Crystal & Space group & Method & Remark & Highest phonon wavenumber at q = 0 (without LO–TO splitting) [cm-1] \\
\hline
triclinic LaAl$_{3}$CoCuTe$_{5}$S$_{3}$ & P$\bar{1}$ & ML-r²SCANh & without LO-TO splitting & 449 \\